Calculated results with some random noise added

Task: estimate the approximate HSE06 result for the P_Si-H_i complex in HfSiO4 (space group I41/amd) (remark: some electrons of P_Si–H_i(-4) may be the host's own).
Answer: (-2/-4) level measured from the valence band maximum 6.37 eV